Compound & Symmetry & System & Method & Remark & Result \\
\hline
triclinic Ce2TaMoO8 (cerium tantalum molybdenum oxide) & P1, #1 & - & ML-r2SCAN & - & estimated Eg^dir 0.3 eV \\
Li2PdSi & F-43m & - & ML-r2SCAN & - & bare conduction-electron plasma energy Ep 7.5 eV \\
tetragonal RuNpN4O4F11 & I41md, #109 & - & ML-r²SCAN+rVV10 & - & mean phonon frequency 401 cm-1 \\
tetragonal BaAl2Te4 (barium aluminum telluride) & I422, #97 & - & ML-r²SCAN+rVV10 shifted to the HSE06 gap & - & threshold energy for direct absorption of 10 per micrometer 3.5 eV \\
monoclinic MgGa2SnP4 (magnesium gallium tin phosphide) & P21/m, #11 & - & ML-r²SCAN+rVV10 and r²SCAN & - & effective LO phonon energy ħω_LO 43 meV \\
Cs2ZrGe2O7 & C2/c & - & ML-r²SCAN shifted to the HSE06 gap & - & optical birefringence at 589 nm 0.06 \\
tetragonal ZrMoNi2Sb2 (zirconium molybdenum nickel antimonide) & P4mm, #99 & - & ML-r2SCAN & - & mean ε2 over 800–2500 nm (interband only, no Drude term) 26 \\
tetragonal Y2Ni3Sb4 (yttrium nickel antimonide) & P-4m2, #115 & - & ML-r2SCAN & - & lowest of the three principal unscreened plasma energies 3.0 eV \\
orthorhombic PdRhIrS4 (palladium rhodium iridium sulfide) & Imma, #74 & - & ML-r2SCAN & - & r.m.s. Fermi speed 2.5 ×10⁵ m/s \\
orthorhombic CaZnB4 (calcium zinc boride) & Pbam, #55 & - & ML-r2SCAN & - & N(EF) 0.15 per eV per atom \\
non-crystalline 86.9Ga2O3-13.1SnO2 (mol%) & - & - & ML-r²SCAN+rVV10 & a learned potential made the glass & avg. CN of cations 4.7 \\
monoclinic CaMg6Ga2 intermetallic & P21/c, #14 & - & ML-r2SCAN & - & interband contribution to ε2 at 1.5 eV 37 \\
Nb2NiAl3 & P63/mmc & - & ML-r2SCAN & - & minimum unscreened plasma frequency 2.4 eV \\
Ra3TeS2 & P-3m1 & at 300 K & ML-r²SCAN+rVV10 & - & upper cut-off frequency enclosing 50% of the integrated spectral thermal conductivity κ(ω) 35 cm-1 \\
monoclinic BeCs2GeTe4 & Cc, #9 & - & ML-r²SCAN+rVV10 & - & magnetization M 0.00 μ_B/atom \\
rhombohedral CoTiTe3 (cobalt titanium telluride) & R-3, #148 & - & ML-r²SCAN+U & - & paramagnetic Curie–Weiss temperature 114 K \\